1. Ga2Mg2Se3S2 [P-3m1, trigonal]: ML-r²SCAN electronic permittivity by r2SCAN 5.79
2. Ge3W4Se3S8 [P3, trigonal]: ML-r2SCAN and r2SCAN+rVV10 electronic permittivity 9.8
3. copper antimony disulfide [C2/c, monoclinic]: ML-HSE electronic permittivity 8.9
4. Cs7In5Si6O22 [Pmc21]: ML-r2SCANh electronic permittivity 2.87
5. Li4NaPHNO5 [P-1, triclinic]: ML-HSE electronic permittivity 2.40
6. HgKTe2F10 [Cm, monoclinic]: ML-r²SCAN electronic permittivity 2.64
7. Ba7CaRu2O12 (barium calcium ruthenium oxide) [R32, rhombohedral]: ML-HSE electronic permittivity 4.37
8. CaZnOS [P63mc]: ML-r²SCAN electronic permittivity 4.46
9. Li2AcInSe4 [I-42m]: ML-r²SCAN electronic permittivity by r2SCAN 5.98
10. Ra3Co2O7 (radium cobalt oxide) [P2/c, monoclinic]: ML-r2SCAN+U and HSE06 electronic permittivity 5.21
11. Ba2YInO5 (barium yttrium indium oxide) [Cmc21, orthorhombic]: ML-HSE electronic permittivity 3.81
12. FeNiO2 [C2/m]: ML-r2SCAN+U and HSE06 electronic permittivity 5.20